Estimates for ideal, clean interfaces

1. orthorhombic ScSi(010) on top of hexagonal InN(11-20): ML-predicted r2SCAN+rVV10 (remark: this method failed a lab check: work of separation) work of separation 2.15 J/m^2
2. orthorhombic Sb2S3(101) on top of tetragonal BaMoO4(112): ML-predicted r2SCAN+rVV10 work of separation 0.35 J/m^2